formula & symmetry & system & functional & remark & result \\
\hline
Ti3N4 & R3m & - & ML-r²SCAN & - & ion-clamped dielectric constant 14.5 \\
Y3Si5 on β-Ga2O3(-201) & - & - & ML-r²SCAN & - & γ$_{int}$ -3.75 J/m^2 \\
amorphous Sb66Mg34 oxynitride with 33% N & - & - & ML-r²SCAN & a learned potential made the glass & form. energy -1.50 eV atom⁻¹ \\
V$_{8}$Y$_{7}$AsO$_{32}$ & I$\bar{4}$ & - & ML-HSE & - & estimated electronic band gap 3.36 eV \\
Fm-3m DyH2(111) on P-3m1 CaMg2As2(0001) & - & - & ML-r²SCAN+rVV10 with HSE06 band edges & this method failed a lab check; 4f levels left out & electron injection barrier 0.54 eV \\
Zn3TeSeS & P2_1 & - & ML-r²SCAN & - & incompressibility 62 GPa \\
PtPdSr$_{2}$O$_{4}$ & P2$_{1}$ & T/K = 300 & ML-r²SCAN & - & isotopically pure lattice thermal conductivity 3.23 W m⁻¹ K⁻¹ \\
Ba0.5Ca0.5Hf0.25Ti0.75O3/TlNbO3 on SrSnO3(001) & - & - & an ML model of a dielectric-dependent hybrid with spin–orbit coupling & this method failed a lab check & VBO (Ba$_{0.5}$Ca$_{0.5}$Hf$_{0.25}$Ti$_{0.75}$O$_{3}$ − TlNbO$_{3}$) -0.88 eV \\
La3NbO7 & Pnma & - & ML-r²SCAN & - & electron effective mass m* 2.47 m₀ \\
non-crystalline Sb-S-Ge-Zr (19 at.% S, 13 at.% Ge and 6 at.% Zr, balance Sb) & - & - & ML-r²SCAN with HSE06's shift & a learned potential made the glass; this method failed a lab check & estimated Tauc gap energy E$_{T}$ 0.31 eV \\
Cu6NiHo2 & Cmmm & - & ML-r²SCAN & - & bulk resistivity at room temperature 15.9 uOhm cm \\
TaNaS$_{3}$ & C2/c & - & ML-r²SCAN & - & α$_{V}$/3 at 300 K 23.6 ppm/°C \\
IrGaSe$_{3}$ & P2$_{1}$/m & - & ML-r²SCAN+rVV10 & - & hole effective mass m$_{h}$* 1.09 m₀ \\
amorphous Al42La37Hf21 oxide & - & - & ML-r²SCAN & a learned potential made the glass & low-frequency dielectric constant 17.2 \\
interface of BaHf$_{0.25}$Ti$_{0.75}$O$_{3}$ with strontium hafnate, coherently strained to (001)-oriented Sr$_{0.5}$Pb$_{0.5}$Zr$_{0.25}$Ti$_{0.75}$O$_{3}$ & - & - & an ML model of a dielectric-dependent hybrid with spin–orbit coupling & this method failed a lab check & VBO (BaHf$_{0.25}$Ti$_{0.75}$O$_{3}$ − SrHfO$_{3}$) 0.57 eV \\
TiZr & Pmmn & - & ML-r²SCAN & - & formation energy per atom 0.07 eV atom⁻¹ \\